Task: estimate the ML-r2SCAN result for HfRh on a Si(001) substrate, with interfacial Bi.
Answer: γ_int 0.50 J/m^2

Q: What does ML-r2SCAN give for MoB on CdSe(0001)?
A: The γ_int is 1.73 J/m^2.

Q: What does ML-r2SCAN give for InBi on Ga2AsSb(001)?
A: The γ_int is 0.36 J/m^2.

Q: What does ML-r2SCAN give for Ti2AlC on a CdTe(001) substrate?
A: The γ_int is -0.21 J/m^2.

Q: What does ML-r2SCAN give for CoSi2 on diamond(001)?
A: The γ_int is 3.83 J/m^2.

Q: What does ML-r2SCAN give for Ta2B on a Ga2AsP(001) substrate?
A: The γ_int is 1.17 J/m^2.

Q: What does ML-r2SCAN give for Ni4B3 on an InP(110) substrate?
A: The γ_int is 1.13 J/m^2.

Q: What does ML-r2SCAN give for ScAs on a SiGe(110) substrate?
A: The γ_int is 1.03 J/m^2.

Task: estimate the ML-r2SCAN result for Ta3Sn on 3C-SiC(001).
Answer: γ_int 1.81 J/m^2

Q: What does ML-r2SCAN give for GdSi on an AlGaN2(000-1) substrate?
A: The γ_int is 0.54 J/m^2.

Task: estimate the ML-r2SCAN result for Li on 4H-SiC(000-1).
Answer: γ_int 1.14 J/m^2

Task: estimate the ML-r2SCAN result for YCu5 on an InP(001) substrate.
Answer: γ_int -0.13 J/m^2

Q: What does ML-r2SCAN give for CuSe2 on a GaAs(001) substrate?
A: The γ_int is 0.19 J/m^2.

Task: estimate the ML-r2SCAN result for Rh on GaSb(001).
Answer: γ_int -0.51 J/m^2

Task: estimate the ML-r2SCAN result for HfNi2Ga on a Si(001) substrate.
Answer: γ_int 0.36 J/m^2

Task: estimate the ML-r2SCAN result for YZn on a 4H-SiC(000-1) substrate.
Answer: γ_int 1.39 J/m^2

Task: estimate the ML-r2SCAN result for Y2Au on a ZnSe(001) substrate.
Answer: γ_int -1.72 J/m^2

Q: What does ML-r2SCAN give for Ni3Sn4 on an InAlAs2(001) substrate?
A: The γ_int is 0.87 J/m^2.

Task: estimate the ML-r2SCAN result for TaRu on InGaP2(110).
Answer: γ_int 0.33 J/m^2

Task: estimate the ML-r2SCAN result for LaPt5 on an AlGaSb2(110) substrate.
Answer: γ_int -0.12 J/m^2

Task: estimate the ML-r2SCAN result for AuGa2 on 4H-SiC(0001).
Answer: γ_int 1.61 J/m^2

Task: estimate the ML-r2SCAN result for RhIn on BeTe(110).
Answer: γ_int 0.83 J/m^2

Task: estimate the ML-r2SCAN result for Nb3Ga2 on a CdS(000-1) substrate.
Answer: γ_int 0.23 J/m^2

Task: estimate the ML-r2SCAN result for Hf on InP(001).
Answer: γ_int -1.30 J/m^2